Estimated by a model fitted to DFT

| crystal | space group | case | theory | migration barrier [eV] |
|---|---|---|---|---|
| diamond-cubic C | - | C-vacancy-assisted migration of C-site O, charge state 0 | estimated DFT-r2SCAN | 6.27 |
| BN | P63/mmc | Cu migration by the interstitial mechanism, hexagonal, charge -1 | surrogate DFT-r2SCAN | 0.12 |
| β-Ga2O3 | - | interstitial Mo diffusion, charge state 0 | ML-estimated DFT-r2SCAN | 1 |
| 3C-SiC | - | interstitial Au diffusion, charge state -1 | ML-estimated DFT-r2SCAN | 1.77 |